* Bi2O4Sr (#12): ML-r2SCAN effective mass of electrons 0.57 mₑ
* NdOI (P-43m): ML-r2SCAN+rVV10 effective mass of electrons 1.14 mₑ
* CaH3Si (#15): ML-r2SCAN effective mass of electrons 0.63 mₑ
* Cs4F10Mn3 (#139): ML-r2SCAN+U effective mass of electrons 0.48 mₑ